# Learned estimates of DFT results for possibly hypothetical materials (not first-principles results)

crystal, theory, remark, static dielectric constant
amorphous 43.9B₂O₃–51.8SiO₂–4.3HfO₂ (mol%), ML-r²SCAN, a learned potential made the glass, 3.77